# Machine-learning estimates for possibly hypothetical materials

At the ML-hybrid DFT (HSE06) level, CsDyTa2SiAg6Se12 (#81) shows an electronic polarisability of 81 Å³ per formula unit.
At the ML-DFT (r2SCAN) level, ScMgZn4 (#191) shows an RMS Fermi velocity of 7.54 ×10⁵ m/s.
At the ML-r2SCAN+U level, MgNiSnO4 (#74) shows an estimated volumetric deformation potential of the energy gap of -2.98 eV.
At the ML-r2SCAN shifted to the HSE06 gap + SOC level, La3TiO4Cl5 (#62) shows a constringence of 33.8.
At the ML-DFT (r2SCAN) level, Y5AlSi6O21 (#5) shows a mean sound velocity vm of 4.46 km s⁻¹.
According to ML-r2SCAN+U, a ScTaO4(010) slab (#60) has an estimated Eg(surface) of 4.10 eV.
At the ML-DFT (r2SCAN) level, Sc6Ru3Au3CF2 (#123) shows an estimated band-gap energy (incl. SOC) of 0.00 eV.
At the ML-DFT (r2SCAN) level, Hf2Sc2ZnFe2Cu (#99) shows a mass density of 8.58 g cm⁻³.
According to ML-r2SCAN + SOC, Ca3C3Te (#65) has a linear-in-k valence-band spin-splitting parameter of 0.0000 eV Å.
At the ML-r2SCAN shifted to the HSE06 gap level, K2As2O5F2 (#15) shows a long-wavelength refractive-index anisotropy of 0.046.
At the ML-DFT (r2SCAN) level, Na2Li(NH2)3 (#84) shows a Fröhlich coupling constant α for electrons of 3.71.
According to ML-hybrid DFT (HSE06), RbCaScSO2 (C2/c) has a refractive index anisotropy (Δn) of 0.127.
At the ML-DFT (r2SCAN) level, Mg8NiRh12CuGe12 (#221) shows an abs((N_↑ − N_↓)/(N_↑ + N_↓)) at EF of 2.3 %.
At the ML-r2SCAN+rVV10 level, ε-GaSe (0001)/PbBr2 (001) shows a shortest distance across the interface of 3.47 Å.
At the ML-hybrid DFT (HSE06) level, Ba2ThHg2Sb4 (#12) shows an estimated SOC-corrected minimum direct gap of 0.36 eV.
According to ML-DFT (r2SCAN), MgRuPt4Ga2 (#123) has a bulk modulus B of 206 GPa.